{"formula": "junction between In0.375Ga0.625As0.375P0.625 and CdxMg1−xS (x = 0.375), pseudomorphic on In0.3125Al0.6875P(001)", "xc": "ML-HSE06+SOC", "remark": "this method failed a lab check", "ΔEc (second layer relative to the first layer) [eV]": 0.02}
{"formula": "Sc5Si3/Si (110), with interfacial Al", "xc": "ML-r²SCAN with HSE06 band edges", "remark": "this method failed a lab check", "n-type Schottky barrier [eV]": 0.29}
{"formula": "tetragonal Ag9SrAl2", "sg": "#123", "xc": "ML-r2SCAN meta-GGA", "enthalpy of formation [eV atom⁻¹]": -0.07}
{"formula": "CaHgZn2O4", "sg": "I-42m", "case": "(110) surface", "xc": "ML-r2SCAN meta-GGA", "surface energy [J/m²]": 0.75}
{"formula": "monoclinic Pb2ErNbO6", "sg": "#14", "xc": "ML-r²SCAN and HSE06", "static dielectric constant": 106}
{"formula": "tetragonal Zn6CoIrPd2Rh2", "sg": "#123", "xc": "ML-r2SCAN meta-GGA", "enthalpy of formation [eV atom⁻¹]": -0.40}
{"formula": "Imma BaAg2(011) on I-42d ZnCN2(110)", "xc": "ML-r²SCAN+rVV10 with HSE06 band edges", "remark": "this method failed a lab check", "n-type Schottky barrier [eV]": 1.85}
{"formula": "melt-quenched amorphous lanthanum hafnium oxynitride (La0.72Hf0.28O1.474N0.111)", "xc": "ML-r²SCAN with HSE06's shift", "remark": "a learned potential made the glass; this method failed a lab check", "estimated Tauc bandgap Eg [eV]": 4.00}
{"formula": "tetragonal MgLaCu2O4", "sg": "#139", "xc": "ML-r2SCAN meta-GGA", "enthalpy of formation [eV atom⁻¹]": -2.05}
{"formula": "Ia-3 Ho2O3(100) on P-3m1 CaZn2P2(0001)", "xc": "ML-r²SCAN+rVV10 with HSE06 band edges", "remark": "4f levels left out", "ΔEv (film relative to the substrate) [eV]": -2.92}
{"formula": "(111)-oriented orthorhombic Ti3N4 surface", "sg": "#62", "xc": "ML-r²SCAN+rVV10", "surface energy [J/m²]": 1.82}
{"formula": "amorphous Al64Co36 oxide", "xc": "ML-r²SCAN+rVV10", "remark": "a learned potential made the glass", "ρ [g/cc]": 3.93}
{"formula": "orthorhombic Hf2N", "sg": "#63", "xc": "ML-DFT (PBEsol)", "rigidity modulus [GPa]": 96}
{"formula": "tetragonal Sr4ThO2(O2)4", "sg": "#87", "xc": "ML-r2SCAN meta-GGA", "hole effective mass mh* [m_0]": 4.0}
{"formula": "triclinic MnP4", "sg": "#2", "case": "substitutional carbon on the phosphorus site (CP), at the allowed chemical potentials that minimize its formation energy", "xc": "ML-r²SCAN with HSE06 band edges", "remark": "further charges may be stable", "defect formation energy at mid-gap [eV]": 1.98}
{"formula": "double-layer ZnMoPtO6", "xc": "ML-r²SCAN+rVV10", "remark": "this method failed a lab check", "work of separation W_sep [J/m²]": 0.490}
{"formula": "amorphous Sn69W17Al14 oxide", "xc": "ML-r²SCAN with HSE06's shift", "remark": "a learned potential made the glass; this method failed a lab check", "estimated Tauc bandgap Eg [eV]": 3.34}
{"formula": "LaRh2/In2AsP (001)", "xc": "ML-r²SCAN with HSE06 band edges", "remark": "this method failed a lab check", "n-type Schottky barrier [eV]": -0.27}
{"formula": "monoclinic BaSr2SnS4", "sg": "#8", "xc": "ML-r2SCAN meta-GGA", "ε∞ (r2SCAN)": 5.70}
{"formula": "monoclinic PoGeTeO6", "sg": "#4", "xc": "ML-HSE06 hybrid DFT", "estimated bandgap [eV]": 3.90}
{"formula": "hexagonal Yb2CuSiH", "sg": "#194", "xc": "ML-r²SCAN+rVV10", "estimated bandgap [eV]": 0.00}
{"formula": "trigonal Sc8AsN7", "sg": "#145", "case": "at a temperature of 300 K", "xc": "ML-r2SCAN meta-GGA", "κL (isotopically pure) [W/(m K)]": 8.7}
{"formula": "orthorhombic SrLaInO4", "sg": "#29", "case": "substitutional lithium on the strontium site (LiSr)", "xc": "ML-r²SCAN with HSE06 band edges", "remark": "further charges may be stable", "(-/0) defect level above the top of the valence band [eV]": 0.88}
{"formula": "amorphous As95Sc5 oxide", "xc": "an ML model of a learned potential", "ρ [g/cc]": 3.52}
{"formula": "Ba8Hf3Zr5O24", "sg": "Pm-3m", "xc": "ML-r2SCAN meta-GGA", "ε∞ (r2SCAN)": 4.39}
{"formula": "amorphous Al70Zr30 oxynitride with 25% N", "xc": "ML-r²SCAN+rVV10", "remark": "a learned potential made the glass", "E [GPa]": 160}
{"formula": "tetragonal CuGa4Al5", "sg": "#123", "xc": "ML-r2SCAN meta-GGA", "estimated bandgap [eV]": 0.00}
{"formula": "PtP2O6F2", "sg": "P-3", "xc": "ML-r²SCAN+rVV10", "hole effective mass mh* [m_0]": 5.3}
{"formula": "(110)-oriented monoclinic KBa2ReO6 surface", "sg": "#14", "case": "from the bulk band edges", "xc": "ML-r2SCAN meta-GGA", "VBM depth below vacuum [eV]": 4.49}
{"formula": "ZnGaCrTe4", "sg": "I-4", "case": "at 300 K", "xc": "ML-r²SCAN+rVV10", "κL (isotopically pure) [W/(m K)]": 4.2}
{"formula": "Ca2Zr4Ta3Rh9", "sg": "P63/mmc", "xc": "ML-r2SCAN meta-GGA", "rigidity modulus [GPa]": 66}
{"formula": "monoclinic Na2Li4Tl3Sb3S12", "sg": "#8", "xc": "ML-r2SCAN meta-GGA", "hole effective mass mh* [m_0]": 1.54}